Within ML-r2SCAN, SnAg<sub>4</sub> (space group I4/m) is found to have a Poisson's ratio ν of 0.388.

Within ML-r2SCAN+U, SrCa₃Sn₂Rh₂O₁₂ (space group P2₁, no. 4) is found to have a Poisson's ratio ν of 0.297.

Within ML-r2SCAN, Ru2CrCo3Mg2 (space group Pn-3m) is found to have a Poisson's ratio ν of 0.275.

InTi<sub>6</sub>Sr<sub>4</sub>O<sub>7</sub> (space group Pmmm) was studied in ML-r2SCAN, where its Poisson's ratio ν equals 0.247.

Zr2Ir12Si7 (space group P-6) was studied in ML-r2SCAN, where its Poisson's ratio ν equals 0.328.

Within ML-r2SCAN, InPt<sub>6</sub>Sb (space group Fm-3m) is found to have a Poisson's ratio ν of 0.382.

Ti<sub>2</sub>La<sub>3</sub>Ge<sub>4</sub> (space group C2/m) was studied in ML-r2SCAN, where its Poisson's ratio ν equals 0.247.

Within ML-r2SCAN, V<sub>2</sub>ScSi<sub>2</sub> (space group P4/mbm) is found to have a Poisson's ratio ν of 0.189.

Hf<sub>2</sub>ZrS (space group Cmcm) was studied in ML-r2SCAN, where its Poisson's ratio ν equals 0.279.

SiPtIn<sub>2</sub> (space group Cmcm) was studied in ML-r2SCAN, where its Poisson's ratio ν equals 0.369.

Within ML-r2SCAN, TaGa (space group Cmmm) is found to have a Poisson's ratio ν of 0.335.

RuRh5Ni4 (space group P4/mmm) was studied in ML-r2SCAN, where its Poisson's ratio ν equals 0.285.